Formula  Method  Remark  Electron injection barrier [eV]
Ge (001) with an YB12 overlayer  ML-r²SCAN with HSE06 band edges  this method failed a lab check  0.49